Machine-learning estimates, not calculations

1. germanium, Na_i interstitial beside a rhenium atom occupying a germanium site: ML-predicted HSE06 (remark: shallow levels aren't counted) E(+2/+1) − E_VBM 0.39 eV